# Learned estimates of DFT results (not calculations)

Formula, Symmetry, Functional, Largest on-site spin moment (sphere-integrated) [Bohr magnetons]
orthorhombic La4Mn2Si5, Ibam, ML-r²SCAN, 3.6